compound & symmetry & functional & unscreened free-electron (Drude) plasma energy [eV] \\
\hline
IrNi6Ge2 & P-62m, hexagonal & ML-r²SCAN & 3.23 \\
LaZnCuP2 & I-4m2, tetragonal & ML-r²SCAN & 1.83 \\
Ag3GeZn4 & I4/mmm & ML-r²SCAN & 7.10 \\
Ba4Sc7GeO9 & P1 & ML-r²SCAN & 1.23 \\
Zn5Ga6Mn & C2/m, monoclinic & ML-r²SCAN & 5.85 \\
Ba4ScZn8Sn3Ge4 & R3m, rhombohedral & ML-r²SCAN & 2.64 \\
BaCuZnBi2 & P21/m, monoclinic & ML-r2SCAN+rVV10 & 3.78 \\
SrIn2Pt3 & Pmn21 & ML-r²SCAN & 4.07 \\
Ti3CoC4 & Pm-3m & ML-r²SCAN & 3.58 \\
Mn2CoCu2NiGe2 & I4/mmm, tetragonal & ML-r²SCAN & 5.15 \\
CaBa2Ag3 & P4/mmm, tetragonal & ML-r²SCAN & 4.41 \\
Ca2Pt2Pb & C2/c & ML-r²SCAN & 3.26 \\